Output of a DFT surrogate for known or invented materials

With ML-r²SCAN, we obtain for Ca2Sc6Ti2Ge2O19 [Ama2] a lattice vibrational free energy at 600 K of -34 meV/atom.